Surrogate-model predictions

cubic HfMo2(110)/orthorhombic PbBr2(101)
functional: ML-estimated r2SCAN+rVV10
remark: this method failed a lab check: work of separation
work of separation: 1.96 J/m²

orthorhombic BaAg2(011)/TaN(10-10) (P-62m)
functional: ML-estimated r2SCAN+rVV10
work of separation: 2.12 J/m²

orthorhombic Y3Ge5(010)/cubic K2PdCl6(111)
functional: ML-estimated r2SCAN+rVV10
remark: this method failed a lab check: work of separation
work of separation: 1.62 J/m²

triclinic HfZrO4(110) [baddeleyite (110)]/orthorhombic AlO2H(100)
functional: ML-estimated r2SCAN+rVV10
work of separation: 1.09 J/m²

P-6m2 WC(10-10) on Ibam Ba2ZnSb2(010)
functional: ML-estimated r2SCAN+rVV10
remark: this method failed a lab check: work of separation
work of separation: 1.26 J/m²

hexagonal Os(0001)/cubic CdSe(110)
functional: ML-estimated r2SCAN+rVV10
remark: this method failed a lab check: work of separation
work of separation: 1.89 J/m²

hexagonal TiSe(10-10)/cubic V3Sn(100)
functional: ML-estimated r2SCAN+rVV10
work of separation: 2.06 J/m²

Pa-3 CuS2(100) on Pm-3m BaSnO3(100)
functional: ML-estimated r2SCAN+rVV10
remark: this method failed a lab check: work of separation
work of separation: 0.73 J/m²

hexagonal PtSb(10-11)/cubic NaCl(100)
functional: ML-estimated r2SCAN+rVV10
remark: this method failed a lab check: work of separation
work of separation: 0.42 J/m²

cubic V(110)/orthorhombic Zn2SnO4(010) [spinel (110)]
functional: ML-estimated r2SCAN+rVV10
remark: this method failed a lab check: work of separation
work of separation: 4.75 J/m²

orthorhombic HfGe2(010)/cubic TbAs(100)
functional: ML-estimated r2SCAN+rVV10
work of separation: 1.54 J/m²

rhombohedral Ti8C5(01-12)/cubic SrCl2(111)
functional: ML-estimated r2SCAN+rVV10
remark: this method failed a lab check: work of separation
work of separation: 0.46 J/m²

cubic Co2MnSn(111)/cubic CoSi(111)
functional: ML-estimated r2SCAN+rVV10
work of separation: 4.46 J/m²

tetragonal CrO2(100)/tetragonal MoSi2(001)
functional: ML-estimated r2SCAN+rVV10
work of separation: 2.78 J/m²

monoclinic ScNbO4(010)/monoclinic ScTaO4(010)
functional: ML-estimated r2SCAN+rVV10
work of separation: 2.15 J/m²

cubic Sr3SnO(100)/orthorhombic TaB(010)
functional: ML-estimated r2SCAN+rVV10
work of separation: 2.19 J/m²

orthorhombic BaPd(010)/cubic YRh2(110)
functional: ML-estimated r2SCAN+rVV10
work of separation: 1.92 J/m²

cubic ScPt(111)/cubic SnTe(111)
functional: ML-estimated r2SCAN+rVV10
remark: this method failed a lab check: work of separation
work of separation: 1.71 J/m²

TiN(001) on IrO2(101) (rutile structure)
functional: ML-estimated r2SCAN+rVV10
remark: this method has passed no lab check, and failed one on pairs that react
work of separation: 2.82 J/m²

tetragonal ZnGa2Te4(100)/tetragonal Ba2SnO4(001)
functional: ML-estimated r2SCAN+rVV10
work of separation: 0.32 J/m²

tetragonal SnO2(100)/rhombohedral GaBO3(10-11)
functional: ML-estimated r2SCAN+rVV10
work of separation: 1.07 J/m²

cubic ThRh3(100)/cubic Li2O(111)
functional: ML-estimated r2SCAN+rVV10
remark: this method failed a lab check: work of separation
work of separation: 1.1 J/m²

tetragonal Ti4O5(100)/cubic TaC(100)
functional: ML-estimated r2SCAN+rVV10
work of separation: 1.96 J/m²

P4/nmm ZrS(001) on Cmcm InPO4(011)
functional: ML-estimated r2SCAN+rVV10
remark: this method failed a lab check: work of separation
work of separation: 1.64 J/m²